# Approximate values from a learned model for real and hypothetical materials

Crystal	Symmetry	Theory	Remark	Estimated band gap [eV]
Cd5SeS4	I-4	ML-HSE06+D3	-	2.05
LaSnSb2	P4/mmm	ML-hybrid DFT (HSE06)	-	0.00
Sr3PuO6	R-3	ML-hybrid DFT (HSE06)	-	2.84
BaPb3Fe2Nb2O12	Pmn21	ML-hybrid DFT (HSE06)	-	2.90
AgInSnTe4	I-4	ML-hybrid DFT (HSE06)	-	1.27
La12Fe20O47Te	P1	ML-hybrid DFT (HSE06)	-	2.06
KGeNbS5	Pnma	ML-hybrid DFT (HSE06)	-	1.88
CsBeAsSiTe2	P2221	ML-HSE06+D3	-	1.77
KAg2PO4	C2	ML-hybrid DFT (HSE06)	-	2.54
PrSeCl	P4/nmm	ML-hybrid DFT (HSE06)	4f levels left out	1.75
Cd2GeSnAs4	I-4	ML-DD-r2SCANH with spin-orbit coupling	-	0.33
RaSrCu2O4	P4/mmm	ML-hybrid DFT (HSE06)	-	1.89
Th2Te2PbS3	P-62m	ML-hybrid DFT (HSE06)	-	1.55
CsCuScTe3	P21/m	ML-hybrid DFT (HSE06)	-	0.00
Sc2GaCrO6	R3	ML-hybrid DFT (HSE06)	-	4.88
C18H15Cl2IrS3	P-1	ML-hybrid DFT (HSE06)	-	2.46
KBC9N3F5	P21/c	ML-hybrid DFT (HSE06)	-	3.76
Gd2Y2ZrO8	Pnma	ML-G0W0 with spin-orbit coupling	-	5.88
MgLa2GeN4	Pmn21	ML-evGW0	-	2.67
La2InTaO7	Imma	ML-GW (G0W0 from r2SCAN)	-	5.25
Rb4FeSeCl12	P4/mmm	ML-hybrid DFT (HSE06)	-	0.53
AuLa(SeO3)2	C2/c	ML-hybrid DFT (HSE06)	-	4.09
NaMgRuRhS4	C2/c	ML-hybrid DFT (HSE06)	-	1.55
cerium dioxide (CeO2)	Fm-3m	ML-PBE0	-	4.36
VAg17MoC13O5	P-1	ML-hybrid DFT (HSE06)	-	0.00
NaLiPbO3	C2/m	ML-GW (G0W0 from r2SCAN)	-	3.12
C8H14O6	P21	ML-hybrid DFT (HSE06)	-	6.76
CrHfPO6	P-31c	ML-hybrid DFT (HSE06)	-	4.23
HgMo3Se6	P42/mnm	ML-hybrid DFT (HSE06)	-	1.01
gallium(I) selenide (Ga2Se)	P-3m1	ML-hybrid DFT (HSE06)	-	0.00
V2Br5	Cc	ML-hybrid DFT (HSE06)	-	1.10
CuGa3Se5	P1	ML-DD-r2SCANH with spin-orbit coupling	-	1.94